Estimates, from a fitted model

For each compound: ML-estimated maximum zone-centre phonon frequency [cm^-1]; ML-estimated bulk modulus [GPa]
Te2WS8: 476, 18.9
RbKS (Pnma): 187, 20.2
Mn2Te3O7.92Se0.08: 743, 47.1
vanadium ruthenium oxide V3RuO9: 969, 62
MnMg(CO3)2: 1466, 112
zirconium nitride fluoride: 678, 167
C2CdO2: 1896, 61
rubidium nickel bromide Rb6NiBr8: 169, 14.4